## VOsIrZn intermetallic (I41/amd)
ML-r2SCAN results
shear modulus G: 126 GPa

## In0.4375Ga0.5625As0.9375P0.0625/GaAs0.75P0.25 on In0.5625Al0.4375As(001)
ML-HSE06 with spin–orbit coupling results
remark: this method failed a lab check
valence band offset ΔEv (positive if lower in GaAs0.75P0.25): -0.12 eV

## a-Ge0.7Ga0.3O1.15/4H-SiC heterojunction
ML-r2SCAN with hybrid band edges results
remark: a learned potential made the glass; this method failed a lab check
conduction-band offset ΔEc (barrier for electrons): -0.52 eV

## MgBi6Nb4O20 (magnesium bismuth niobium oxide) (P-1), V_Bi, in the growth that favours it most
ML-r2SCAN with HSE06 band edges results
remark: further charges may be stable
defect formation energy at mid-gap: 1.23 eV

## Pnma LaInO3(001) on I4/mmm Ba2ZrO4(001)
ML-r2SCAN+rVV10 with HSE06 band edges results
valence band offset ΔEv (positive if lower in Ba2ZrO4): -0.10 eV

## a-Hf0.9Ti0.1O2/GaN heterojunction
ML-r2SCAN with hybrid band edges results
remark: a learned potential made the glass; this method failed a lab check
conduction-band offset ΔEc (barrier for electrons): 1.55 eV

## La2Ca3Zn2 intermetallic (C2/m)
ML-r2SCAN results
bulk elastic modulus: 26.6 GPa

## MoNiIn6 (P4/mmm)
ML-r2SCAN results
bulk elastic modulus: 85 GPa

## Ag2Cs8F15K4Li (I4)
ML-r2SCAN, quasi-harmonic to first order results
r²SCAN orientation-averaged coefficient of linear thermal expansion at room temperature: 31.5 10⁻⁶/K

## amorphous Ge3As3Se4
ML-r2SCAN with HSE06's shift results
remark: a learned potential made the glass; this method failed a lab check
estimated optical band gap (Tauc): 1.05 eV

## non-crystalline WO3-doped SiO2 (12 mol% WO3)
ML-r2SCAN+rVV10 results
remark: a learned potential made the glass
formation energy relative to the pure elements: -2.85 eV atom⁻¹

## hexagonal BN(0001) covered by HfN(100)
ML-r2SCAN+rVV10 results
remark: this method failed a lab check
work of separation W_sep: 0.54 J/m²

## Ga4Ge2SrTi12Y (P-62m)
ML-r2SCAN results
bulk elastic modulus: 97 GPa

## YPdAl2 intermetallic (Cmcm)
ML-r2SCAN results
bulk elastic modulus: 99 GPa

## PbTi on amorphous SiO2
ML-r2SCAN results
remark: a learned potential made the glass
unrelaxed work of separation: 0.14 J/m²

## P63/mmc WSe2(0001) on Pmn21 AgCd2GaS4(110)
ML-r2SCAN+rVV10 with HSE06 band edges results
valence band offset ΔEv (positive if lower in AgCd2GaS4): 1.14 eV